# Learned estimates of DFT results for known or invented materials

Ti<sub>2</sub>PdFe (210) [P4<sub>2</sub>/n, tetragonal] by ML-DFT (PBEsol) => γ<sub>surf</sub> 2.2 J m-2
ScAsO<sub>4</sub> [Cmcm, orthorhombic], at 300 K by ML-r2SCAN meta-GGA => isotopically pure lattice thermal conductivity 11 W/(m K)
LiGdMg6Ga8Al8O32 [P1] by ML-r2SCAN meta-GGA => heat of formation -2.8 eV per atom
CaTi2O4-type MgAl<sub>2</sub>O<sub>4</sub>, Si<sub>Al</sub> by ML-HSE06 hybrid DFT (remark: further charges may be stable) => ε(+1/0) − E<sub>v</sub> 6.6 eV